Estimated by a model fitted to DFT

Compound & Symmetry & System & Functional & Remark & Result \\
\hline
GaN & - & pair made of interstitial fluorine and a titanium atom occupying a gallium lattice site & surrogate DFT-HSE06 & shallow levels aren't counted & ε(1+/2+) − Ev 0.23 eV \\
monoclinic HfO2 & - & pair made of a vacant oxygen site and a phosphorus atom occupying an oxygen lattice site & ML-predicted DFT-HSE06 & shallow levels aren't counted & ε(3−/2−) − Ev 5.67 eV \\
monoclinic ZrO2 & P21/c & Ti on Zr's site next to Zn on Zr's site & ML-DFT-HSE06 & shallow levels aren't counted & ε(1+/2+) − Ev 0.28 eV \\
AlN & - & pair made of interstitial nickel and a carbon atom occupying an aluminum lattice site & surrogate DFT-HSE06 & shallow levels aren't counted & ε(1+/2+) − Ev 1.73 eV \\
HfZrO4 & Pc & C on Zr's site next to interstitial Li, an ordered alloy & surrogate DFT-HSE06 & shallow levels aren't counted & ε(3−/1−) − Ev 4.61 eV \\
α-Al2O3 & R-3c & Fe on Al's site next to interstitial Fe & surrogate DFT-HSE06 & shallow levels aren't counted & ε(2−/1−) − Ev 7.5 eV \\